glassy Te0.56As0.34Ge0.1 by ML-r²SCAN+D3 (remark: a learned potential made the glass) → estimated electronic band gap ignoring tail states 1.03 eV
amorphous As87Al13 oxide by ML-r2SCAN meta-GGA (remark: a learned potential made the glass) → estimated electronic band gap taking tail states into account 3.34 eV
melt-quenched amorphous Ga0.62Ge0.15As0.13Sb0.1 by ML-HSE06 hybrid DFT (remark: a learned potential made the glass) → estimated electronic band gap ignoring tail states 1.72 eV
amorphous Ge52Sr37Mg11 oxynitride with 23% N by ML-HSE06 hybrid DFT (remark: a learned potential made the glass) → estimated electronic band gap taking tail states into account 3.66 eV
glassy Se0.58Ga0.22Ge0.2 by ML-HSE06 hybrid DFT (remark: a learned potential made the glass) → estimated electronic band gap ignoring tail states 2.28 eV
glassy Se0.59Si0.16Te0.13As0.12 by ML-r²SCAN+D3 (remark: a learned potential made the glass) → estimated electronic band gap ignoring tail states 1.70 eV
glassy Si0.46Sc0.44La0.1O1.73 by ML-r2SCAN meta-GGA (remark: a learned potential made the glass) → estimated electronic band gap taking tail states into account 4.33 eV
glassy As0.53Se0.21Te0.17Ge0.09 by ML-r²SCAN+D3 (remark: a learned potential made the glass) → estimated electronic band gap ignoring tail states 1.29 eV
glassy S0.61Te0.2Ge0.19 by ML-r²SCAN+D3 (remark: a learned potential made the glass) → estimated electronic band gap ignoring tail states 1.71 eV
glassy Te0.42Ge0.26As0.26Se0.06 by ML-HSE06 hybrid DFT (remark: a learned potential made the glass) → estimated electronic band gap ignoring tail states 1.40 eV
glassy Te0.5Sb0.27As0.23 by ML-r²SCAN+D3 (remark: a learned potential made the glass) → estimated electronic band gap ignoring tail states 0.97 eV
glassy S0.83Si0.11Ge0.06 by ML-r²SCAN+D3 (remark: a learned potential made the glass) → estimated electronic band gap ignoring tail states 2.56 eV